Surrogate-model predictions

We ran ML-r²SCAN+rVV10 on Pmmn CuTe(001)/Pnma GeS(100) (remark: this method failed a lab check: work of separation) and found that its W_sep is 0.33 J m⁻².
We ran ML-r²SCAN+rVV10 on Fm-3m Ag(100)/Immm Rb2PtS2(011) (remark: this method failed a lab check: work of separation) and found that its W_sep is 0.52 J m⁻².
When P63mc MoN(10-10)/P4/mmm FePt(100) is calculated with ML-r²SCAN+rVV10, the W_sep is 3.96 J m⁻².
When P213 FeSi(100)/P3121 Te(10-10) is calculated with ML-r²SCAN+rVV10, the W_sep is 1.76 J m⁻².
We ran ML-r²SCAN+rVV10 on P63/mmc Ta2AlC(0001)/Pm-3m HoRh(110) and found that its W_sep is 3.97 J m⁻².
We ran ML-r²SCAN+rVV10 on R32 Ni3S2(01-12) on Fm-3m Pt(100) and found that its W_sep is 3.54 J m⁻².
When Fm-3m K2Te(110)/Fm-3m CsF(110) is calculated with ML-r²SCAN+rVV10, the W_sep is 0.53 J m⁻².
When P6/mmm VB2(10-12)/I4/mmm Rb2HgO2(110) is calculated with ML-r²SCAN+rVV10 (remark: this method failed a lab check: work of separation), the W_sep is 2.88 J m⁻².
We ran ML-r²SCAN+rVV10 on Fm-3m K2Te(111)/Fdd2 PtF4(100) and found that its W_sep is 1.93 J m⁻².
We ran ML-r²SCAN+rVV10 on P63/mcm Ti5Si3(10-10)/Ama2 Sr2GeSe4(100) (remark: this method failed a lab check: work of separation) and found that its W_sep is 2.26 J m⁻².
When P-43n Ag3PO4(110)/Fm-3m LiBr(100) is calculated with ML-r²SCAN+rVV10, the W_sep is 0.57 J m⁻².
We ran ML-r²SCAN+rVV10 on P63/mmc Co(10-11)/R-3c CaCO3(0001) (remark: this method failed a lab check: work of separation) and found that its W_sep is 0.86 J m⁻².
When Pm-3m RuAl(110)/Fm-3m NiSi2(111) is calculated with ML-r²SCAN+rVV10, the W_sep is 3.52 J m⁻².
We ran ML-r²SCAN+rVV10 on Pm-3n V3Ge(100) on P-6m2 MoP(10-10) and found that its W_sep is 3.83 J m⁻².
We ran ML-r²SCAN+rVV10 on P-6m2 MoP(10-11)/I41/amd Mo2N(100) and found that its W_sep is 3.64 J m⁻².
We ran ML-r²SCAN+rVV10 on P-42m AgIn5Se8(001)/F-43m InAs(100) and found that its W_sep is 0.63 J m⁻².